{"formula": "rhombohedral AcMgGeBr", "sg": "R-3m, no. 166", "xc": "ML-HSE06", "predicted bandgap energy [eV]": 1.3}
{"formula": "ScHgB", "sg": "R-3m", "xc": "ML-r2SCAN", "electron-phonon resistivity at 300 K [μΩ·cm]": 25}